All values below are estimates from a machine-learned model of what the named method would give, not calculations or measurements. Some random noise has been added.

As for the Sn-on-Si substitution at the boundary between Si(001) and a film of Rh (remark: an idealized interface), the best-site segregation energy with estimated r2SCAN comes out at -0.1 eV.
Evaluating the segregation energy (minimum dopant energy over interface sites minus its energy within the semiconductor) for the Ag interstitial at the Ca/SiGe(110) interface (remark: an idealized interface) with estimated r2SCAN gives -2.2 eV.
For Ga substituting for Si at the junction of Cr3Si (A15) and Si(110) (remark: an idealized interface), the best-site segregation energy expected from estimated r2SCAN is -0.9 eV.
The estimated r2SCAN prediction for the segregation energy of the Sc_i defect at the interface that SiGe(110) forms with Ti5Ge3 (remark: an idealized interface) is -2.20 eV.
The estimated r2SCAN result for the segregation energy (best interface site versus semiconductor bulk, negative values favour pile-up) of a single Mo interstitial at the boundary between SiGe(110) and a film of YTe (remark: an idealized interface) is -1.4 eV.
